## Ra2CoSi2O7 (Pnma), at 300 K
ML-r2SCAN+U results
monoisotopic lattice thermal conductivity: 2.13 W/m·K

## Rb6MgS4 (P-1)
ML-r2SCAN+rVV10 results
modulus of rigidity (G): 8.4 GPa

## TlGa<sub>3</sub>O<sub>6</sub> (Pna2<sub>1</sub>)
ML-r²SCAN results
CBM effective mass: 0.245 m₀

## Hf(0001)/Al-terminated V<sub>2</sub>AlC(0001) interface
ML-r2SCAN+rVV10 results
remark: this method failed a lab check
interfacial work of separation: 3.77 J/m²

## amorphous As11Si10Se25Te54
ML-r2SCAN+D3 results
remark: a learned potential made the glass
formation energy: 0.00 eV per atom

## β-Al<sub>0.75</sub>In<sub>0.25</sub>GaO<sub>3</sub>/β-Al<sub>0.5</sub>In<sub>0.25</sub>Ga<sub>1.25</sub>O<sub>3</sub> heterojunction grown on β-Al<sub>1.25</sub>In<sub>0.5</sub>Ga<sub>0.25</sub>O<sub>3</sub>(−201)
an ML model of a dielectric-dependent hybrid + SOC results
remark: this method failed a lab check
conduction-band edge of β-Al<sub>0.5</sub>In<sub>0.25</sub>Ga<sub>1.25</sub>O<sub>3</sub> above that of β-Al<sub>0.75</sub>In<sub>0.25</sub>GaO<sub>3</sub>: -0.23 eV

## FeCo3As4 (P6/mmm)
ML-r2SCAN-L results
predicted E<sub>g</sub>: 0.00 eV

## a-In<sub>0.6</sub>Sn<sub>0.06</sub>S<sub>0.34</sub>
ML-r2SCAN+rVV10 results
remark: a learned potential made the glass
formation energy: -0.33 eV per atom